Surrogate-model predictions

PaN(100) grown on Al(110) by ML-predicted r2SCAN+rVV10 => ideal work of separation (W$_{sep}$) 1.61 J/m²
TiAlN$_{2}$(001) [rock salt (100)] grown on SiSe$_{2}$(010) by ML-predicted r2SCAN+rVV10 (remark: this method failed a lab check: work of separation) => ideal work of separation (W$_{sep}$) 0.73 J/m²
YPt$_{3}$(100) grown on WSi$_{2}$(101) by ML-predicted r2SCAN+rVV10 => ideal work of separation (W$_{sep}$) 4.45 J/m²
P4/mmm NbRu(110) on C2 Ni5Ge3(100) by ML-predicted r2SCAN+rVV10 => ideal work of separation (W$_{sep}$) 4.25 J/m²
P63/mmc Ti(10-11) on Im-3m V(100) by ML-predicted r2SCAN+rVV10 => ideal work of separation (W$_{sep}$) 4.39 J/m²
SrNbO$_{3}$(100) grown on Cu$_{3}$TaSe$_{4}$(110) by ML-predicted r2SCAN+rVV10 (remark: this method failed a lab check: work of separation) => ideal work of separation (W$_{sep}$) 1.51 J/m²
LaNi$_{2}$(100) grown on Ni$_{3}$C(11-23) by ML-predicted r2SCAN+rVV10 => ideal work of separation (W$_{sep}$) 3.8 J/m²
BiOI(001) grown on Pb$_{2}$OClF(010) by ML-predicted r2SCAN+rVV10 => ideal work of separation (W$_{sep}$) 0.23 J/m²
Fd-3m La2Sn2O7(100) on Fm-3m HoN(100) by ML-predicted r2SCAN+rVV10 => ideal work of separation (W$_{sep}$) 1.53 J/m²
I4/mmm Pt2Si(101) on Pm-3m SrMg(111) by ML-predicted r2SCAN+rVV10 => ideal work of separation (W$_{sep}$) 2.63 J/m²
Zn(0001) coating on Al-terminated AlB$_{2}$(0001) (aluminium diboride structure) by ML-predicted r2SCAN+rVV10 (remark: this method has passed no lab check, and failed one on pairs that react) => separation work 1.29 J/m²
P63/mmc Mg(0001) on P4/nmm PrSF(001) by ML-predicted r2SCAN+rVV10 (remark: this method failed a lab check: work of separation) => ideal work of separation (W$_{sep}$) 0.68 J/m²